# Properties predicted by machine learning for materials that may not exist

compound; space group; functional; energy of formation [eV/atom]
InTa3; No. 129; ML-r²SCAN; 0.0
Si22H14Cl2F4P6O2Zn; C2; ML-r2SCAN+rVV10; -0.6
Ag4CuPd15; No. 123; ML-r²SCAN; 0.0
CoO5TiZr; No. 14; ML-r2SCAN+U; -3.0
Cs2O12SeTeV2; No. 148; ML-r²SCAN; -1.8
Ag16Ge8Hg7Se32Zn; No. 82; ML-r2SCANh; -0.3
CsK2O4Ta; No. 121; ML-r2SCAN+rVV10; -2.5
AgCuLa; No. 187; ML-r²SCAN; -0.2
AuMo23N48; No. 1; ML-r²SCAN; -0.2
ordered NiSn0.5Ge0.5; No. 57; ML-r²SCAN; -0.2
CdCl12CsIn3Pa; No. 146; ML-r2SCAN+rVV10; -1.6
ThCoIr; P63/mmc; ML-r²SCAN; -0.5
BeCaTe2; No. 122; ML-HSE06; -1.0
MoP2Ti; No. 44; ML-r²SCAN; -1.0
Co2O9Rh2Tl; No. 136; ML-r2SCAN+U; -0.9
Ga3InSe5; No. 1; ML-vdW-DF3-opt2; -0.5
ZrSc2Ta3NbCr3C10; I4mm; ML-r²SCAN; -0.5
Mg5PtZn2; No. 55; ML-r²SCAN; -0.3
In4La5S16Y15; No. 87; ML-r²SCAN; -2.0
Li3N3W; No. 147; ML-r2SCAN+rVV10; -0.9
AlAuS5Si; No. 141; ML-r²SCAN; -0.6
La3ZnAg3Pt3F29; R-3m; ML-r²SCAN; -2.4
Mg2Si5BiRh5; C2/m; ML-r²SCAN; -0.6
B18Cl6Cs2H18Pt; No. 164; ML-r2SCAN+rVV10; -0.6